Properties predicted by machine learning for materials that may not exist:

ML-r²SCAN gives Nb5Ni4Sb4 (space group I4/m) an intrinsic resistivity at 300 K of 77 μΩ·cm. ML-r²SCAN predicts that MgPd₂ (space group P6₃/mmc) has an intrinsic resistivity at 300 K of 10.6 μΩ·cm. ML-r²SCAN gives Zr4ZnNi4N4 (space group P-31m) an intrinsic resistivity at 300 K of 52 μΩ·cm. ML-r²SCAN predicts that LaMg₄Pd₂ (space group Fm3̄m) has an intrinsic resistivity at 300 K of 32.5 μΩ·cm. ML-r²SCAN gives LaHfZr₂In₂ (space group P3̄1m) an intrinsic resistivity at 300 K of 74 μΩ·cm. ML-r²SCAN gives Th3C4Sb (space group I-42m) an intrinsic resistivity at 300 K of 78 μΩ·cm. ML-r²SCAN gives Mg₃Ni₂Rh (space group P3̄m1) an intrinsic resistivity at 300 K of 4.57 μΩ·cm. ML-r²SCAN predicts that MgMn3PtRh3 (space group Pm-3m) has an intrinsic resistivity at 300 K of 13.3 μΩ·cm. ML-r²SCAN gives ScCoSi2 (space group Cmcm) an intrinsic resistivity at 300 K of 22.6 μΩ·cm. ML-GGA-PBEsol predicts that Sc₃SiIr (space group P4/mbm) has an intrinsic resistivity at 300 K of 124 μΩ·cm. ML-r²SCAN predicts that Nb₆SnBi (space group Pm3̄) has an intrinsic resistivity at 300 K of 121 μΩ·cm. ML-r²SCAN gives NbRu (space group Pm3̄m) an intrinsic resistivity at 300 K of 47 μΩ·cm.